Machine-learning estimates, not calculations

crystal & symmetry & case & theory & remark & result \\
\hline
HfO2 & Pca21 & Lu on Hf's site next to N on O's site & ML-estimated hybrid DFT (HSE06) & - & complex binding energy for neutral defects (positive means attraction) 1.47 eV \\
sapphire (aluminum(III) oxide) & - & lithium–calcium defect pair (Li_Al–Ca_Al) & ML-estimated hybrid DFT (HSE06) & shallow levels aren't counted & (3−/2−) level relative to the valence band maximum 2.53 eV \\
beta-gallium sesquioxide & C2/m & titanium–strontium defect pair (Ti_Ga–Sr_Ga) & surrogate hybrid DFT (HSE06) & - & complex binding energy for Sr_Ga⁻ + Ti_Ga⁺ → (Sr_Ga-Ti_Ga)⁰ (positive means attraction) 0.67 eV \\
bulk 2H-tungsten(IV) sulfide & P6₃/mmc & chromium diffusing interstitially, neutral charge state & ML-DFT (r2SCAN) & - & migration barrier 0.85 eV \\